The numbers that follow are not calculations or measurements: all are machine-learned estimates of what the specified method would give. Some random noise has been added.

Estimated HSE06 pair binding energy for a defect pair in SiGe, ordered as zinc blende (the real alloy is random) with Al occupying one Si site next to a single Sc atom replacing Si (remark: all defects neutral): 1.0 eV.
In this work, the relaxed work of separation (impurity left on the energetically preferred surface) for Mo(110) on B-ended aluminium diboride-type TiB2(0001) with 1.2e15 F atoms per square centimetre between them (remark: this method has passed no lab check, and failed one on pairs that react) at the estimated r2SCAN+rVV10 level is 0.5 J/m2.
In this work, the pair binding energy for one C atom in place of a host O atom and the Y_Si substitutional defect side by side in α-quartz SiO2 (remark: all defects neutral) at the estimated HSE06 level is about 0.9 eV.
What does estimated HSE06 give for the defect-pair binding energy (all species neutral, positive for attraction) of Ru occupying one Ga site as a nearest neighbour of the Cr-on-Ga substitution in GaP (F-43m)? 0.72 eV.
Density functional theory with estimated HSE06 puts the pairwise binding energy for a pair of adjacent defects in germanium comprising a single S interstitial and an interstitial O atom (remark: all defects neutral) at 0.8 eV.
With estimated HSE06, the defect binding energy (pair and separate parts all uncharged, positive means bound) for a single Al atom replacing Zr next to the O monovacancy in Hf0.5Zr0.5O2 in hafnia's polar orthorhombic form, with Hf and Zr in alternate (001) planes is 4.2 eV.
For the separation energy per unit area (after relaxation, impurity kept on the side that minimizes the energy) for Ru(0001) in contact with MgO(001) (rock salt structure) across an interface containing C at 9.1 atoms per nm² (remark: not checked against measurements), the estimated r2SCAN value is 0.6 J/m2.
Modelling K(110)/TiAl-ended Ti3AlC(001) (antiperovskite structure) with a sheet density of 8.7e14 C atoms per cm² between film and substrate (remark: not checked against measurements) with estimated r2SCAN, one finds that the relaxed adhesion energy (work per area to split the interface, minimized over which surface keeps the impurity) is 0.29 J/m².
Our estimated r2SCAN+rVV10 estimate of the work of separation (relaxed separated slabs minus the joined interface, per unit area, with the impurity on its preferred side) for a film of Rh(001) on Ga2O3(11-20) (corundum structure) with 14.3 atoms of C per square nanometre at the interface (remark: this method failed a lab check: a work of adhesion's change between two substrates) is 1.31 J/m².
Our estimated r2SCAN estimate of the interface segregation energy (referenced to the dopant inside the semiconductor, negative if the best interface site attracts it) for the IrGe/Si(111) interface with the Zn interstitial (remark: an idealized interface) is -2.3 eV.
Here the defect-pair binding energy (all species neutral, positive for attraction) for α-Al2O3 with one Br atom in place of a host O atom sitting right next to one Cr atom in an interstitial position is given by estimated HSE06 as about -1.3 eV.
If you need the neutral binding energy (referenced to the two isolated neutral defects, positive if pairing is favoured) for an extra Pd atom between lattice sites with a single Ag interstitial as its nearest neighbour in SiGe, estimated HSE06 gives about 1.2 eV.
Estimated r2SCAN | an overlayer of In(101) on baddeleyite-type ZrO2(001) with B at an areal density of 12.7 nm^-2 at the buried interface (remark: not checked against measurements) | relaxed interfacial work of separation | 0.4 J/m2
For an extra Sc atom between lattice sites and a single W atom replacing La in adjacent positions in the hexagonal La2O3 lattice, estimated HSE06 gives the binding energy (drop in energy from two distant neutral defects to one neutral pair) as about 1.6 eV.
The short answer is that the estimated HSE06 association energy (energy released on pairing, with all species neutral) for the 1NN complex of Mn at a site normally held by Ge with one Se atom in place of a host Ge atom in SiGe, ordered as zinc blende (the real alloy is random) is 1.67 eV.
